Learned estimates of DFT results for known or invented materials (not calculations).

Ni8Cu6Sb5 (I-4) / ML-DFT (PBEsol) / predicted electronic band gap 0.0 eV
C10H8CoN6O4P2 (P-1) / ML-r²SCAN+rVV10 / predicted electronic band gap 1.6 eV
Re3AtBr7 (P3m1) / ML-r²SCAN+rVV10 / predicted electronic band gap 1.0 eV
Mn2V9PHO15 (P-1) / ML-r²SCAN+U / predicted electronic band gap 0.8 eV
F3S5 (I4/mmm) / ML-r²SCAN+rVV10 / predicted electronic band gap 1.4 eV
Mg10Al19CdIn2AgTe43 (P6322) / ML-r²SCAN+rVV10 / predicted electronic band gap 1.2 eV
Ba2CaV2Si4O14 (P1) / ML-r²SCAN+U+rVV10 / predicted electronic band gap 1.5 eV
NaNiAlF6 (P312) / ML-r²SCAN+U / predicted electronic band gap 5.4 eV
CaCu3Al2Ta2O12 (Pn-3) / ML-r2SCAN meta-GGA / predicted electronic band gap 1.5 eV
H14C8S4N3 (P-421m) / ML-r²SCAN+rVV10 / predicted electronic band gap 1.5 eV
Hf2Rh3Ag3 (Pmmm) / ML-r2SCAN meta-GGA / predicted electronic band gap 0.0 eV
LiTaF6 (R-3) / ML-r2SCAN meta-GGA / predicted electronic band gap 7.1 eV
Ti5MnGaFeTe4 (P-6) / ML-r2SCAN meta-GGA / predicted electronic band gap 0.0 eV
Cu4HfO4 (P2/c) / ML-r²SCANh / predicted electronic band gap 1.9 eV
Hf6AgF2 (C2/m) / ML-r2SCAN meta-GGA / predicted electronic band gap 0.0 eV
AcCo2Zn4 (P42/mnm) / ML-r2SCAN meta-GGA / predicted electronic band gap 0.0 eV
Ti6NiRe5 (Immm) / ML-r2SCAN meta-GGA / predicted electronic band gap 0.0 eV
C10H14N2O2S (P-1) / ML-r²SCAN+rVV10 / predicted electronic band gap 3.3 eV
Na2Ta2(P2O7)3 (P63/m) / ML-r2SCAN meta-GGA / predicted electronic band gap 4.0 eV
Y6BiP2Te3 (C2/m) / ML-r²SCAN+rVV10 / predicted electronic band gap 0.0 eV
La4PbSnNF (Pmn21) / ML-r2SCAN meta-GGA / predicted electronic band gap 0.0 eV
Ca3MgP (P21/m) / ML-r²SCAN+rVV10 / predicted electronic band gap 0.0 eV
Mg2RuB6 (Pbam) / ML-r2SCAN meta-GGA / predicted electronic band gap 0.0 eV
NaCoCd2F8 (Pmmm) / ML-r2SCAN meta-GGA / predicted electronic band gap 1.3 eV